* K4Rb2TiPt2Se7 (Pnma, #62): ML-r²SCAN+rVV10 estimated aV (lowest direct gap) 0.17 eV
* Fr2PtS2 (Immm, #71): ML-r²SCAN+rVV10 estimated aV (lowest direct gap) -1.08 eV